Surrogate-model predictions for possibly hypothetical materials

- CdWN₂ (Pbcm): ML-r²SCAN vibrational Helmholtz free energy at 100 K 64 meV atom⁻¹
- Pd(111)/C40-structured NbSi₂(112̄1) stack: ML-r²SCAN+rVV10 (remark: this method failed a lab check) Young contact angle θ_Y 0 degrees
- Gd₃GaC₃ (Pmma): ML-r²SCAN hyperbolic bandwidth 0.00 eV
- Ca4La12Fe6Cu9Pt14 (P2/m): ML-r²SCAN root-mean-square Fermi velocity 2.5 ×10⁵ m/s
- Hf5Ge3N (P63/mcm): ML-PBEsol total magnetic moment per atom 0.00 μB per atom
- SrInCl₃F₂ (C2): ML-r²SCAN+rVV10 vibrational Helmholtz free energy at 200 K 10 meV atom⁻¹
- VNi₅Mo₂ (I4/mmm): ML-r²SCAN E_coh (SOC) 4.9 eV/atom
- WNi₁₂In₃ (P4/mmm): ML-r²SCAN Im ε_inter at ħω = 2 eV 24
- Co2Ni9Ir (P4/mmm): ML-r²SCAN current spin polarisation P 50 %
- TbTe(100) [Fm3̄m]/C(0001) [P6₃/mmc] interface: ML-r²SCAN+rVV10 CPD -1.0 eV
- Mg₂Rh₃ZnBi₄ (P4̄m2): ML-r²SCAN Im ε_inter at ħω = 0.5 eV 64
- AuRuF₆ (R3̄): ML-r²SCAN shifted to the HSE06 gap real part of the refractive index at 589 nm with the electric field perpendicular to c 1.4